Machine-learning estimates for known or invented materials (not simulated directly).

ML-r²SCAN with spin–orbit coupling run on monoclinic Fr2KTlF4 (space group P2/m) finished: r2SCAN band gap with spin-orbit coupling = 4.0 eV
ML-r²SCAN with spin–orbit coupling run on orthorhombic Na6H4O (space group Cmcm) finished: r2SCAN band gap with spin-orbit coupling = 3.4 eV
ML-r²SCAN with spin–orbit coupling run on monoclinic Hg2OCl2 (space group P2_1/c) finished: r2SCAN band gap with spin-orbit coupling = 1.6 eV
ML-r²SCAN with spin–orbit coupling run on trigonal Rb6O2Se (space group P31m) finished: r2SCAN band gap with spin-orbit coupling = 1.4 eV
ML-r²SCAN with spin–orbit coupling run on orthorhombic CuCsZrSe2S (space group Cmcm) finished: r2SCAN band gap with spin-orbit coupling = 0.5 eV
ML-r²SCAN with spin–orbit coupling run on monoclinic C18H14Ti2O2S2 (space group P2_1/c) finished: r2SCAN band gap with spin-orbit coupling = 2.1 eV
ML-r²SCAN with spin–orbit coupling run on C10H14O4Ni (space group Iba2) finished: r2SCAN band gap with spin-orbit coupling = 2.6 eV
ML-r²SCAN with spin–orbit coupling run on Sr2NF (space group R-3m) finished: r2SCAN band gap with spin-orbit coupling = 1.8 eV
ML-r²SCAN with spin–orbit coupling run on triclinic C3H10N10Se2 (space group P-1) finished: r2SCAN band gap with spin-orbit coupling = 2.9 eV
ML-r²SCAN with spin–orbit coupling run on monoclinic Rb3HSe2S7 (space group P2_1) finished: r2SCAN band gap with spin-orbit coupling = 2.0 eV
ML-r²SCAN with spin–orbit coupling run on NiInSeTe (space group I212121) finished: r2SCAN band gap with spin-orbit coupling = 0.2 eV
ML-r²SCAN with spin–orbit coupling run on triclinic C4H12F3N4O2Rh (space group P-1) finished: r2SCAN band gap with spin-orbit coupling = 2.8 eV
ML-r²SCAN with spin–orbit coupling run on monoclinic CsBa2Tl3ClF9 (space group C2/c) finished: r2SCAN band gap with spin-orbit coupling = 3.6 eV
ML-r²SCAN with spin–orbit coupling run on triclinic K2ZrTi2Si4O15 (space group P-1) finished: r2SCAN band gap with spin-orbit coupling = 3.8 eV
ML-r²SCAN with spin–orbit coupling run on monoclinic Cs2Na3KCl6 (space group C2/m) finished: r2SCAN band gap with spin-orbit coupling = 5.6 eV
ML-r²SCAN with spin–orbit coupling run on monoclinic Tl2Hg7P8I6 (space group C2/m) finished: r2SCAN band gap with spin-orbit coupling = 1.3 eV
ML-r²SCAN with spin–orbit coupling run on triclinic Y3BeB5S13 (space group P-1) finished: r2SCAN band gap with spin-orbit coupling = 2.3 eV
ML-r²SCAN with spin–orbit coupling run on PbHo2S4 (space group Pnma) (remark: 4f levels left out) finished: r2SCAN band gap with spin-orbit coupling = 2.3 eV
ML-r²SCAN with spin–orbit coupling run on HfTeS4 (space group C2/m) finished: r2SCAN band gap with spin-orbit coupling = 1.0 eV
ML-r²SCAN with spin–orbit coupling run on ZnAs3O4(OH)3 (space group R3) finished: r2SCAN band gap with spin-orbit coupling = 4.5 eV
ML-r²SCAN with spin–orbit coupling run on orthorhombic Li2BiO3 (space group Pnn2) finished: r2SCAN band gap with spin-orbit coupling = 1.4 eV
ML-r²SCAN with spin–orbit coupling run on orthorhombic CsGaCl4 (space group Pnma) finished: r2SCAN band gap with spin-orbit coupling = 5.3 eV
ML-r²SCAN with spin–orbit coupling run on orthorhombic BaTi2O5 (space group Cmce) finished: r2SCAN band gap with spin-orbit coupling = 2.7 eV
ML-r²SCAN with spin–orbit coupling run on C6H12BrNO3 (space group P21) finished: r2SCAN band gap with spin-orbit coupling = 4.9 eV
ML-r²SCAN with spin–orbit coupling run on rhombohedral CsPaCl6 (space group R-3) finished: r2SCAN band gap with spin-orbit coupling = 2.6 eV
ML-r²SCAN with spin–orbit coupling run on tetragonal Rb2SnI2F4 (space group I4/mmm) finished: r2SCAN band gap with spin-orbit coupling = 3.0 eV
ML-r²SCAN with spin–orbit coupling run on triclinic Li2Ti2NbSi2S15 (space group P1) finished: r2SCAN band gap with spin-orbit coupling = 0.7 eV
ML-r²SCAN with spin–orbit coupling run on Sc2O2Se (space group P-3m1) finished: r2SCAN band gap with spin-orbit coupling = 1.3 eV
ML-r²SCAN with spin–orbit coupling run on triclinic Mg4HfZr3O12 (space group P-1) finished: r2SCAN band gap with spin-orbit coupling = 4.9 eV
ML-r²SCAN with spin–orbit coupling run on triclinic BaSr2Ca4Ce2As8 (space group P-1) finished: r2SCAN band gap with spin-orbit coupling = 0.6 eV
ML-r²SCAN with spin–orbit coupling run on CsKRb2C8N12 (space group C2/c) finished: r2SCAN band gap with spin-orbit coupling = 5.0 eV
ML-r²SCAN with spin–orbit coupling run on CsTl2ClF2 (space group P21/m) finished: r2SCAN band gap with spin-orbit coupling = 3.4 eV